# Machine-learning estimates for real and hypothetical materials

When BLuPt₂ [P6₂22] is calculated with ML-r2SCAN, the product of resistivity and electron mean free path along the most favourable axis is 63 ×10⁻¹⁶ Ω m².